These calculated values have been blurred a little, so none is exact

approximate hybrid DFT (HSE06) predicts that Y replacing Hf (Y_Hf) in ordered Hf0.5Zr0.5O2 (space group No. 7) (ordered alloy phase) has a charge-state transition level (0/-) under the CBM of 5.1 eV.

approximate hybrid DFT (HSE06) gives a Mg–vacancy defect pair (Mg_Sc–Va_Sc) in cubic Sc2O3 (remark: Mg_Sc–v_Sc(-4) may not be converged) a charge-state transition level (-/4-) under the CBM of 3.57 eV.

approximate hybrid DFT (HSE06) predicts that Li on Zn's site next to Li on Zn's site in InGaZnO4 (space group P2/m) (an ordered alloy) (remark: the host may rearrange around Li_Zn–Li_Zn(+1); a lower state of Li_Zn–Li_Zn(+1) may be missing; the host may rearrange around Li_Zn–Li_Zn(0)) has a charge-state transition level (+/0) under the CBM of 2.6 eV.

approximate hybrid DFT (HSE06) predicts that a N–C defect pair (N_C–C_i) in cubic diamond (C) has a charge-state transition level (0/-) under the CBM of 1.56 eV.

approximate hybrid DFT (HSE06) predicts that B on Al's site next to interstitial N in wurtzite AlN (space group P63mc) (remark: the host may rearrange around B_Al–N_i(-3); B_Al–N_i(-3) may not be converged) has a charge-state transition level (-/3-) under the CBM of 0.38 eV.

approximate hybrid DFT (HSE06) gives Ti on Al's site next to interstitial H in α-Al2O3 (space group R-3c) a charge-state transition level (2+/+) under the CBM of 4.63 eV.

approximate hybrid DFT (HSE06) predicts that a Cl–vacancy defect pair (Cl_S–Va_Mo) in 2H-MoS2 (remark: Cl_S–v_Mo(-3) may not be converged) has a charge-state transition level (2-/3-) under the CBM of -0.11 eV.

approximate hybrid DFT (HSE06) gives an In–N defect pair (In_Zn–N_O) in zinc oxide ZnO a charge-state transition level (+/0) under the CBM of 1.53 eV.

approximate hybrid DFT (HSE06) predicts that Al on Ge's site next to Al on Ge's site in rutile GeO2 (space group P42/mnm) has a charge-state transition level (-/2-) under the CBM of 2.64 eV.